Approximate values from a learned model for known or invented materials

ML-DFT (r2SCAN) run on amorphous Hf57Sc27La16 oxide (remark: a learned potential made the glass) finished: static dielectric constant = 20.7
ML-HSE06 + SOC run on Al₀.₆₈₇₅Ga₀.₃₁₂₅N/In₀.₁₈₇₅Al₀.₈₁₂₅N heterojunction, coherently strained to (0001)-oriented AlN (remark: this method failed a lab check) finished: conduction band offset (In₀.₁₈₇₅Al₀.₈₁₂₅N relative to Al₀.₆₈₇₅Ga₀.₃₁₂₅N) = -0.68 eV
ML-r²SCAN+rVV10 run on Sc(0001) on Mo5Si3(101) (W5Si3 structure) (remark: this method failed a lab check) finished: interfacial work of separation = 3.99 J m-2
ML-DFT (r2SCAN) run on Ti₄Nb₂N₇ [#115] finished: modulus of rigidity (G) = 185 GPa